Estimated by a model fitted to DFT

compound; theory; remark; result
RbLaO₂(101̄4) with a SrMg₂Sb₂(0001) overlayer; ML-predicted r2SCAN+rVV10; -; interface separation energy 0.87 J/m²
Sc(0001) on top of Al-terminated V₂AlC(0001) (211 MAX type); ML-predicted r2SCAN+rVV10; this method has passed no lab check, and failed one on pairs that react; work of interfacial separation per unit area 3.2 J/m²
Ti₂InN(0001) with a ZrPtGe(101) overlayer; ML-predicted r2SCAN+rVV10; -; interface separation energy 4.41 J/m²
CuAu(101) on top of V₂C(111) (ζ-Fe2N type); ML-predicted r2SCAN+rVV10; this method has passed no lab check, and failed one on pairs that react; work of interfacial separation per unit area 2.92 J/m²
C2/m AlNbO4(20-1) on Pnma TlF3(010); ML-predicted r2SCAN+rVV10; -; interface separation energy 0.88 J/m²
P63/mmc Mg(10-10) on P21/m HfSe3(001); ML-predicted r2SCAN+rVV10; this method failed a lab check: work of separation; interface separation energy 0.99 J/m²
Fd-3m LuIr2(111) on Pbcn Mo2C(010); ML-predicted r2SCAN+rVV10; -; interface separation energy 4.64 J/m²
Ag₂BaGeS₄(100) with a Hf₂Si(101) overlayer; ML-predicted r2SCAN+rVV10; this method failed a lab check: work of separation; interface separation energy 2.36 J/m²
Ca₂Nb₂O₇(110) with a Gd₃GaO₆(110) overlayer; ML-predicted r2SCAN+rVV10; -; interface separation energy 1.13 J/m²
NbAu₂(101̄1) with an In(001) overlayer; ML-predicted r2SCAN+rVV10; -; interface separation energy 2.17 J/m²
LiI(111) with a La₂O₂S(0001) overlayer; ML-predicted r2SCAN+rVV10; -; interface separation energy 0.95 J/m²
Fe(110) with a V₃Si(110) overlayer; ML-predicted r2SCAN+rVV10; -; interface separation energy 4.8 J/m²
K(110) on top of La₂SiO₅(100) (X1 oxyorthosilicate type); ML-predicted r2SCAN+rVV10; this method failed a lab check: a work of adhesion's change between two substrates; work of interfacial separation per unit area 0.56 J/m²
ZrW₂(110) with a ThTe(110) overlayer; ML-predicted r2SCAN+rVV10; -; interface separation energy 3.06 J/m²
Sc₃InN(110) with a Nb₃B₂(100) overlayer; ML-predicted r2SCAN+rVV10; -; interface separation energy 3.39 J/m²
P-3m1 PtTe2(0001) on P63/mcm Zr5Al3C(0001); ML-predicted r2SCAN+rVV10; -; interface separation energy 2.06 J/m²